ML estimates

[ML-r2SCAN+rVV10] HfAlCu (space group P21212): shear modulus = 78 GPa
[ML-r²SCAN] Ni3Ga2Ge3O12 (space group Cc): bulk modulus = 188 GPa
[an ML model of a learned potential] a-As16Sb11Se73: density = 4.53 g/cm³
[ML-r2SCAN+rVV10] film of CoAl(110) on ThO2(111) (fluorite type) (remark: this method failed a lab check): work of separation = 1.12 J/m²
[ML-r2SCAN+rVV10] MgPd(1 0 3) surface (space group P4/mmm): surface energy = 1.57 J/m²
[ML-r2SCAN with HSE06's shift] amorphous 63.6Al2O3–18.2Y2O3–18.2SiO2 (mol%) (remark: a learned potential made the glass; this method failed a lab check): estimated Tauc gap = 5.96 eV
[an ML model of the study of a defect (r2SCAN, against HSE06's band edges)] Sc2S3 (space group Fddd), substitutional Cr impurity at the Sc site (CrSc) (remark: further charges may be stable): defect's formation energy in mid-gap, under the growth that favours it = 0.24 eV
[ML-r²SCAN] amorphous In59Sn36Zn5 oxide (remark: a learned potential made the glass): static dielectric constant = 15.7
[an ML model of the study of adsorption in HSE06+D4 (starting from r2SCAN's structures)] Zn5In2Te8(1 0 -3) surface (space group P2): adsorption energy of S by HSE06+D4 = 0.29 eV
[ML-r2SCAN with HSE06 band edges] CdAl2S4 (space group Fddd), antisite S on the Al sublattice (SAl) (remark: further charges may be stable): transition level above valence band (0/-1) = 1.85 eV
[ML-r²SCAN] TiAl/GaP(100) Schottky contact: interface energy = 0.09 J/m²
[ML-r2SCAN with HSE06 band edges] Li2Ca2(SO4)3 (space group Pbcn), O vacancy (VO) (remark: further charges may be stable): transition level above valence band (+1/0) = 1.85 eV